Estimated by a model fitted to DFT

With ML-predicted r²SCAN+rVV10, we obtain for Ba3SnO(110) [Pm-3m]/Zr(0001) [P6_3/mmc] an ideal work of separation of 1.28 J/m2.

With ML-predicted r²SCAN+rVV10, we obtain for In(001) [I4/mmm]/La2O2Te(103) [I4/mmm] (remark: this method failed a lab check: work of separation) an ideal work of separation of 0.63 J/m2.